Approximate values from a learned model for possibly hypothetical materials:

formula & space group & case & method & remark & result \\
\hline
Y2SiO8 & R-3c & (0001) surface, from the bulk band edges & ML-HSE & - & E$_{vac}$ − E$_{VBM}$ 7.83 eV \\
CsHfON & Pca21 & N vacancy, in the growth that favours it most & ML-r²SCAN with HSE06 band edges & further charges may be stable & defect formation energy E^f for a mid-gap Fermi level 1.17 eV \\
Cs5Si2Te2S & C2 & (010) surface & ML-RPBE & - & RPBE-calculated hydrogen adsorption energy ΔE_H* 0.20 eV \\
YNi/SiGe (110) metal-semiconductor junction & - & - & ML-r²SCAN & - & interface energy per unit area -1.05 J/m2 \\
Ti7TaO16 & P-42m & - & ML-r²SCAN & without LO-TO splitting & highest Γ-point phonon frequency 822 cm⁻¹ \\
NaLuS$_2$ (10-14) on top of LiAlGe (110) & - & - & ML-r²SCAN+rVV10 with HSE06 band edges & - & VBO (NaLuS$_2$ − LiAlGe) -2.66 eV \\
interface of GaAs with Al$_{0.8125}$In$_{0.1875}$As, (001) orientation, at the in-plane lattice constant of Si$_{0.25}$Ge$_{0.75}$ & - & - & ML-HSE06 + spin-orbit coupling & this method failed a lab check & VBO (GaAs − In$_{0.1875}$Al$_{0.8125}$As) 0.38 eV \\
KCr(SeO4)2 & P-3 & - & ML-r²SCAN+U and HSE06 & - & optical permittivity ε$_{opt}$ 2.87 \\
In0.3125Ga0.6875As0.8125Sb0.1875/GaP on GaAs(001) & - & - & ML-HSE06 + spin-orbit coupling & this method failed a lab check & VBO (In$_{0.3125}$Ga$_{0.6875}$As$_{0.8125}$Sb$_{0.1875}$ − GaP) 0.72 eV \\
Mg (10-11)/PoO$_2$ (111) interface & - & - & ML-r²SCAN+rVV10 & this method failed a lab check & work per unit area to separate the interface into two free surfaces 3.23 J/m2 \\
interface of InAs with In$_{0.1875}$Al$_{0.8125}$As$_{0.75}$Sb$_{0.25}$, (001) orientation, at the in-plane lattice constant of GaAs & - & - & ML-HSE06 + spin-orbit coupling & this method failed a lab check & VBO (InAs − In$_{0.1875}$Al$_{0.8125}$As$_{0.75}$Sb$_{0.25}$) 0.24 eV \\
interface of Ge$_{0.9375}$Si$_{0.0625}$ with Si$_{0.375}$Ge$_{0.59375}$Sn$_{0.03125}$, (001) orientation, at the in-plane lattice constant of GaAs & - & - & ML-HSE06 + spin-orbit coupling & this method failed a lab check & CBO (Si$_{0.375}$Ge$_{0.59375}$Sn$_{0.03125}$ − Si$_{0.0625}$Ge$_{0.9375}$) -0.11 eV \\
amorphous Si82Al15H3 oxynitride with 55% N & - & - & ML-r²SCAN with HSE06's shift & a learned potential made the glass; this method failed a lab check & estimated Tauc band gap 5.11 eV \\
Zn(0001) on PbF2(111) (fluorite structure) & - & - & ML-r²SCAN+rVV10 & this method failed a lab check & reversible work per unit area to separate the interface into two free surfaces 0.44 J/m2 \\
monoclinic As$_2$NiO$_5$ & P2$_1$/c & - & ML-r²SCAN+U+rVV10 & - & formation energy from the elements -1.30 eV/atom \\
AgZnGaTe3 & Cm & F on Te's site, in the growth that favours it most & ML-r²SCAN+rVV10 with HSE06 band edges & further charges may be stable & defect formation energy E^f for a mid-gap Fermi level 1.78 eV \\